These calculated values have been blurred a little, so none is exact.

Note on interstitial H at the Al₀.₂₅Ga₀.₇₅As/GaAs(001) interface (incorporated dose: 1.56x10^14 at/cm2): segregation energy (from the interior of GaAs) with approximate DFT-HSE06 is about -0.01 eV.
The approximate DFT-r2SCAN functional places the lowest energy found relative to the nearest pair (charge 0, 4.95 Å apart) for a Li_Zn-F_O pair in IGZO (P2/m, no. 10, alloy with ordered site occupancy) at about 0.19 eV.
The approximate DFT-r2SCAN number for the activation energy of diffusion of Cu-vacancy-assisted migration of Cu-site Mn in copper (Fm3̄m, no. 225, fcc) is 1.57 eV.
Q: What is the approximate PBE0 transition level above valence band (0/-1) for a V_O-N_O pair in alpha-alumina? A: 5.10 eV.
Within the approximate DFT-r2SCAN approximation, the segregation energy (from the interior of GaAs) for Si substituting for Al or Ga at the AlAs/GaAs(001) interface (incorporated dose: 0.78x10^14 at/cm2) takes the value about 0.11 eV.
With approximate PBE0, the transition level above valence band (+2/+1) for a Si_Hf-Al_Si pair in zircon-type hafnium silicate (remark: Al_Si–Si_Hf(+1) can rearrange into a lower defect; Al_Si–Si_Hf can rearrange into a lower defect; the host may rearrange around Al_Si–Si_Hf(+1); the host may rearrange around Al_Si–Si_Hf(+2)) is about 0.67 eV.
Question: For a Ca_Ga-Ca_Ga pair in wurtzite gallium nitride (P6₃mc, no. 186), what is the transition level below conduction band (-1/-2) in approximate DFT-HSE06? Answer: about 1.74 eV.
Density functional theory with approximate HSE06 with spin–orbit coupling puts the hole barrier from the first layer into the second for AlN/In0.375Al0.625N on GaN(0001) (remark: this method failed a lab check: barrier for holes) at -0.37 eV.
According to approximate DFT-r2SCAN, the activation energy of diffusion for Ti-vacancy-assisted migration of Ti-site Al in titanium (P6₃/mmc, no. 194, hcp) equals 3.29 eV.
The hole barrier from the first layer into the second that approximate dielectric-dependent hybrid with spin–orbit coupling assigns to a BaTiO₃/La₀.₅Y₀.₅Al₀.₂₅In₀.₇₅O₃ heterostructure (substrate: La₀.₅Y₀.₅Al₀.₂₅In₀.₇₅O₃(001)) is 0.30 eV.
If approximate DFT-r2SCAN is used for an O_As-C_As pair in zinc-blende aluminum arsenide, the resulting transition level above valence band (0/-2) is 1.77 eV.
At the approximate DFT-r2SCAN level, the upper bound on the migration barrier (in all three dimensions) for diffusion of interstitial P in gallium nitride (P6₃mc, no. 186, wurtzite, q=+3) is about 1.30 eV.
Approximate PBE0 transition level above valence band (+1/0) for a V_Zr-Ta_Zr pair in monoclinic zirconia (P2₁/c, no. 14) (remark: the host may rearrange around Ta_Zr–v_Zr(+1); the host may rearrange around Ta_Zr–v_Zr(0)): about 2.66 eV.
This section concerns P-4m2 AlInAs2(001) [zincblende (100)] on I4/mcm Ba3TiS5(001), whose work of separation in approximate r2SCAN+rVV10 is about 1.37 J/m².
For Te-doped Ta at 600 K, we find the approximate DFT-r2SCAN free energy of segregation to grain boundaries to be about -1.29 eV.
Going by approximate DFT-HSE06, the energy relative to the main interface site (in place of Si, in the interior of Si) for a substitutional As impurity (Ge or Si site) at the Si₀.₇₅Ge₀.₂₅-on-Si(001) interface (incorporated dose: 1.69x10^14 at/cm2) (remark: the alloy is an ordered stand-in) should be 0.0 eV.
Using approximate DFT-r2SCAN, we find that the segregation energy per defect for Mo Σ11(113) GB + C_i (site 1) + S_i (site 3) + Mo vacancy (loose site) is about -1.0 eV.
For the partition energy (inside Si0.5Ge0.5 less inside Si) of a substitutional S impurity (Ge or Si site) at the Si₀.₅Ge₀.₅-on-Si(110) interface (incorporated dose: 1.19x10^14 at/cm2) (remark: the alloy is an ordered stand-in), approximate DFT-HSE06 yields about -0.1 eV.
